At the ML-r2SCAN+rVV10 level, amorphous Ge₁₇P₄Se₃₅Te₄₄ (remark: a learned potential made the glass) shows a density of 4.9 g/cm³.
According to ML-r2SCAN meta-GGA, amorphous Ir₆₄B₁₄Co₂₂ (remark: a learned potential made the glass) has a density of 15.6 g/cm³.
According to ML-r2SCAN+rVV10, amorphous 70.1SiO₂-20.1B₂O₃-9.7Li₂O (mol%) (remark: a learned potential made the glass) has a density of 2.2 g/cm³.
According to ML-r2SCAN+rVV10, amorphous 39.7Ga₂O₃-41.3SnO₂-19In₂O₃ (mol%) (remark: a learned potential made the glass) has a density of 6.1 g/cm³.
At the ML-r2SCAN meta-GGA level, amorphous Hf₇₀P₂₅Zr₅ (remark: a learned potential made the glass) shows a density of 12.1 g/cm³.
At the ML-r2SCAN+rVV10 level, amorphous Ge₃₃S₄₂Si₂₅ (remark: a learned potential made the glass) shows a density of 3.0 g/cm³.
At the ML-r2SCAN meta-GGA level, amorphous Fe₄₃Co₃₇Hf₂₀ (remark: a learned potential made the glass) shows a density of 10.2 g/cm³.
According to ML-r2SCAN meta-GGA, amorphous Co₄₈Fe₂₆Ta₂₆ (remark: a learned potential made the glass) has a density of 11.6 g/cm³.
At the ML-r2SCAN+rVV10 level, amorphous Al56Ti25Hf19 oxide (remark: a learned potential made the glass) shows a density of 4.9 g/cm³.
At the ML-r2SCAN meta-GGA level, amorphous Ge₄₉N₃₅Hf₉Ti₇ (remark: a learned potential made the glass) shows a density of 6.2 g/cm³.
According to ML-r2SCAN+rVV10, amorphous Al52P41Ge7 oxide (remark: a learned potential made the glass) has a density of 2.8 g/cm³.
At the ML-r2SCAN+rVV10 level, amorphous 62.2TeO₂-22Bi₂O₃-8.5HfO₂-7.3SiO₂ (mol%) (remark: a learned potential made the glass) shows a density of 6.7 g/cm³.
At the ML-r2SCAN+rVV10 level, amorphous 28.2In₂O₃-43.6SnO₂-28.2SiO₂ (mol%) (remark: a learned potential made the glass) shows a density of 5.8 g/cm³.
According to ML-r2SCAN meta-GGA, amorphous Fe₇₀Co₁₄B₁₀Zr₆ (remark: a learned potential made the glass) has a density of 7.6 g/cm³.
According to ML-r2SCAN meta-GGA, amorphous Ca₃₆W₂₇B₂₇Ta₁₀ (remark: a learned potential made the glass) has a density of 6.4 g/cm³.
At the ML-r2SCAN meta-GGA level, amorphous Fe₆₇P₂₀W₈Ta₅ (remark: a learned potential made the glass) shows a density of 9.0 g/cm³.
According to ML-r2SCAN+rVV10, amorphous Al65Si23Mg12 oxide (remark: a learned potential made the glass) has a density of 2.9 g/cm³.
According to ML-r2SCAN+rVV10, amorphous Si₀.₈₄Ti₀.₁₆O₁.₄₇₉N₀.₃₄₇ (remark: a learned potential made the glass) has a density of 2.6 g/cm³.
According to ML-r2SCAN+rVV10, amorphous 44Sc₂O₃-37Al₂O₃-19B₂O₃ (mol%) (remark: a learned potential made the glass) has a density of 3.3 g/cm³.
At the ML-r2SCAN+rVV10 level, amorphous Si71Hf22In7 oxide (remark: a learned potential made the glass) shows a density of 3.8 g/cm³.
At the ML-r2SCAN meta-GGA level, amorphous W₈₃Fe₁₇ (remark: a learned potential made the glass) shows a density of 16.6 g/cm³.
At the ML-r2SCAN meta-GGA level, amorphous Fe67W33 (remark: a learned potential made the glass) shows a density of 12.4 g/cm³.
At the ML-r2SCAN+rVV10 level, amorphous In₃₉Te₆₁ (remark: a learned potential made the glass) shows a density of 5.7 g/cm³.
According to ML-r2SCAN+rVV10, amorphous Si₂₅Ta₂₃Se₅₂ (remark: a learned potential made the glass) has a density of 5.9 g/cm³.
At the ML-r2SCAN+rVV10 level, amorphous 46.9MgO-41.3SiO₂-11.7P₂O₅ (mol%) (remark: a learned potential made the glass) shows a density of 2.7 g/cm³.
According to ML-r2SCAN meta-GGA, amorphous Co₈₀B₁₀P₁₀ (remark: a learned potential made the glass) has a density of 8.2 g/cm³.
According to ML-r2SCAN+rVV10, amorphous Ge₁₃P₁₁Se₇₆ (remark: a learned potential made the glass) has a density of 4.0 g/cm³.
According to ML-r2SCAN+rVV10, amorphous Hf₀.₄₈Al₀.₃₁Si₀.₂₁O₁.₁₆₅N₀.₄₅₃ (remark: a learned potential made the glass) has a density of 6.6 g/cm³.
According to ML-r2SCAN+rVV10, amorphous 51.5ZnO-22.7In₂O₃-25.8SnO₂ (mol%) (remark: a learned potential made the glass) has a density of 6.4 g/cm³.
According to ML-r2SCAN+rVV10, amorphous In₄₉S₅₁ (remark: a learned potential made the glass) has a density of 4.7 g/cm³.
According to ML-r2SCAN+rVV10, amorphous 73.3ZnO-12.6SiO₂-4.7Ga₂O₃-9.4WO₃ (mol%) (remark: a learned potential made the glass) has a density of 5.4 g/cm³.
According to ML-r2SCAN meta-GGA, amorphous Ni₈₁Ta₁₆Sr₃ (remark: a learned potential made the glass) has a density of 10.7 g/cm³.